Machine-learning estimates, not calculations

* zircon-type HfSiO₄, Mg-N pair (Mg_Si–N_O): ML-estimated HSE06 binding energy of the complex (Mg_Si⁰ + N_O²⁺ ⇌ (Mg_Si-N_O)²⁺, energy cost of separating the pair) 4.08 eV
* anatase TiO₂ (I4₁/amd), In-Na pair (In_Ti–Na_Ti): surrogate HSE06 binding energy of the complex (In_Ti¹⁻ + Na_Ti¹⁻ ⇌ (In_Ti-Na_Ti)²⁻, energy cost of separating the pair) 0.11 eV